{"compound": "calcium nickel niobium oxide Ca3NiNb2O9", "space_group": "No. 14", "method": "ML-r²SCAN+U", "distance to the next valence band of its spin [eV]": 0.00}